Machine-learning estimates, not calculations

Formula & Space group & System & Functional & Remark & Result \\
\hline
β-Ga2O3 & C2/m, #12 & Re-for-Ga substitution complexed with a P-for-O substitution & ML-HSE06 & shallow levels aren't counted & (0/1+) CTL above the VBM 3.07 eV \\
low quartz (SiO2) & - & F in an interstitial position complexed with a Sc-for-Si substitution & estimated HSE06 & shallow levels aren't counted & (2−/1−) CTL above the VBM 3.43 eV \\
HfO2 & Pca21, #29 & Ni in an interstitial position complexed with a Se-for-O substitution & ML-estimated HSE06 & shallow levels aren't counted & (4−/3−) CTL above the VBM 6.02 eV \\
zinc-blende GaAs & - & P-for-Ga substitution complexed with an Al-for-Ga substitution & estimated HSE06 & shallow levels aren't counted & (0/1+) CTL above the VBM 0.82 eV \\
diamond (C) & - & Cr in an interstitial position complexed with H on a lattice site & ML-predicted HSE06 & shallow levels aren't counted & (0/1+) CTL above the VBM 2.36 eV \\
h-BN & P63/mmc & Nb on B's site next to Sr on B's site & ML-HSE06 & shallow levels aren't counted & (1+/2+) CTL above the VBM 0.77 eV \\
wurtzite ZnO & P63mc, #186 & Zn self-interstitial complexed with an I-for-O substitution & ML-estimated HSE06 & shallow levels aren't counted & (2+/3+) CTL above the VBM 2.35 eV \\
4H-SiC & P63mc, #186 & Ni in an interstitial position complexed with a Ti-for-Si substitution & ML-HSE06 & shallow levels aren't counted & acceptor ionization energy (1−/0) 2.76 eV \\